Surrogate-model predictions

a hexagonal TaB2(0001)/rhombohedral TlSbTe2(0001) junction was studied in ML-r2SCAN+rVV10 (remark: this method failed a lab check: work of separation), where its work of separation equals 1.07 J/m².

a cubic LaS(100)/tetragonal In(101) junction was studied in ML-r2SCAN+rVV10, where its work of separation equals 1.2 J/m².

Within ML-r2SCAN+rVV10, P-3m1 TiTe2(0001) on I4/mmm In(001) is found to have a work of separation of 0.54 J/m².

Within ML-r2SCAN+rVV10, a hexagonal Nb4AlC3(0001)/rhombohedral LiRhO2(0001) junction (remark: this method failed a lab check: work of separation) is found to have a work of separation of 1.89 J/m².

Cmcm HfGe2(021) on P-6m2 WC(10-10) was studied in ML-r2SCAN+rVV10, where its work of separation equals 2.59 J/m².

the CuAu(101)/rhombohedral trifluoride-structured AlF3(10−10) interface was studied in ML-r2SCAN+rVV10 (remark: this method failed a lab check: a work of adhesion's change between two substrates), where its work of separation equals 0.3 J/m².

Within ML-r2SCAN+rVV10, a cubic K2Se(111)/orthorhombic InS(010) junction is found to have a work of separation of 0.3 J/m².

a hexagonal MoP(0001)/rhombohedral B6O(0001) junction was studied in ML-r2SCAN+rVV10 (remark: this method failed a lab check: work of separation), where its work of separation equals 4.28 J/m².

Within ML-r2SCAN+rVV10, a cubic Pd(111)/tetragonal K2HgO2(110) junction (remark: this method failed a lab check: work of separation) is found to have a work of separation of 1.06 J/m².

a cubic ErMg(100)/orthorhombic FeAs2(101) junction was studied in ML-r2SCAN+rVV10 (remark: this method failed a lab check: work of separation), where its work of separation equals 3.2 J/m².

a tetragonal CoPt(001)/tetragonal TiAl3(101) junction was studied in ML-r2SCAN+rVV10, where its work of separation equals 4.3 J/m².

Within ML-r2SCAN+rVV10, a cubic NbN(100)/tetragonal V5Si3(100) junction is found to have a work of separation of 3.27 J/m².